Compound & Symmetry & Case & Theory & Remark & Result \\
\hline
ordered Zr$_{0.0625}$Ti$_{0.9375}$O$_{2}$ & P-4m2, No. 115 & Zr antisite on the Ti site & ML-DD-RSH-CAM & further charges may be stable & transition level ε(+1/0) measured from the VBM 1.2 eV \\
largely disordered RuZr on amorphous HfSiO4 with 4.5 O/nm² between them & - & - & ML-r2SCAN & a learned potential made the glass & unrelaxed work of adhesion 2.6 J m⁻² \\
Zn$_{4}$Cu$_{13}$SiPt & P4/mmm, No. 123 & - & ML-r2SCAN+rVV10 & - & shear modulus 50 GPa \\
aluminum zinc copper sulfide (Al$_{4}$ZnCuS$_{8}$) & P312, No. 149 & Zn vacancy (Va$_\text{Zn}$) diffusion, ion charge: 2, path: the easiest & ML-r2SCAN on a learned potential's paths & - & migration energy barrier 0.9 eV \\
(10-10)-oriented Ho$_{3}$NbO$_{4}$Cl$_{6}$ surface & P6$_{3}$/m, No. 176 & from the bulk band edges & ML-HSE06 & 4f levels left out & ionisation energy 9.3 eV \\
bcc hafnium metal & - & dilute Ga impurity & ML-r2SCAN & - & solution energy referenced to the solute's elemental chemical potential -0.6 eV \\
scandium copper arsenide (Sc$_{12}$Cu$_{5}$As) & Immm, No. 71 & - & ML-r2SCAN & - & ħω_p 1.4 eV \\
BaBi4Ti4O15 & Cm & (010) surface, from the bulk band edges & ML-HSE06 & - & ionisation energy 6.8 eV \\
Ba$_{2}$GaPN$_{4}$ & I-4, No. 82 & - & ML-G0W0 with spin-orbit coupling & - & predicted E$_{gap}$ 4.0 eV \\
Mg8Hg3SnS12 & P1 & - & ML-r2SCAN & - & optical dielectric constant calculated with r2SCAN 5.1 \\
(10-12)-oriented Nd$_{2}$TeS$_{2}$ surface & P-3m1, No. 164 & - & ML-r2SCAN+rVV10 & - & surface energy γ 0.7 J m⁻² \\
Ni2MnF6 & P42/mnm & - & ML-r2SCAN+U & - & ΔE$_{f}$ -2.5 eV atom⁻¹ \\
melt-quenched amorphous 61SnO$_{2}$-39WO$_{3}$ (mol%) & - & - & ML-r2SCAN with HSE06's shift & a learned potential made the glass; this method failed a lab check & predicted Tauc optical gap 3.7 eV \\
amorphous Ge78Y22 oxynitride with 32% N & - & - & an ML model of a learned potential & - & mass per unit volume 4.3 g/cm3 \\
cesium tungsten hydride (Cs$_{3}$WH$_{7}$) & Fmm2, No. 42 & - & ML-r2SCAN & - & compression modulus 15 GPa \\
Nb-Pt-Au compound Nb$_{3}$Pt$_{3}$Au$_{2}$ & P4$_{2}$/n, No. 86 & (210)-oriented surface & ML-r2SCAN & - & vacuum work function 4.6 eV \\
C11H12ClO4P & P-1 & - & ML-r2SCAN+rVV10 & - & m$_{h}$* 9 m_0 \\
titanium palladium arsenide (TiPdAs) & Pmmn, No. 59 & (021)-oriented surface & ML-r2SCAN & - & vacuum work function 4.3 eV \\
SrNiAlN & P4/nmm & - & ML-r2SCAN & - & ħω_p 2.7 eV \\
ZrCuSb2 & P4/nmm & - & ML-PBEsol + SOC & - & ρ(300 K) 29 micro-ohm cm \\
amorphous As41Sb59 & - & - & an ML model of a learned potential & - & mass per unit volume 5.7 g/cm3 \\
thallium magnesium oxide (Tl$_{2}$Mg$_{2}$O$_{5}$) & P-3m1, No. 164 & - & ML-r2SCAN+rVV10 & - & shear modulus 31 GPa \\
Al3Sc(111) on WO3(001) (monoclinic tungsten trioxide structure) & - & - & ML-r2SCAN+rVV10 with HSE06 band edges & - & electron injection barrier 0.0 eV \\
barium hafnium oxide (BaHf$_{2}$O$_{5}$) & Cmce, No. 64 & - & ML-r2SCAN & - & static dielectric constant 24 \\